# Values estimated by a neural network for real and hypothetical materials (not first-principles results)

ML-r2SCAN+U+rVV10 predicts that Tl2MgVCl6 (space group C2/m) has a volume of 24.4 Å³ per atom.

ML-r2SCAN predicts that Ba6Sr4ScSiAu3 (space group Cm, monoclinic) has an imaginary part of the dielectric constant due to interband transitions at 3 eV of 3.92.

ML-r2SCAN+rVV10 gives Si18Br14O4 (space group P-1, triclinic) a ν of 0.270.

ML-r2SCAN shifted to the HSE06 gap gives ordered Cs1.5K0.5Mn2Se2.25S0.75 (space group Ama2, orthorhombic) an α_direct at λ = 589 nm of 0.0 per μm.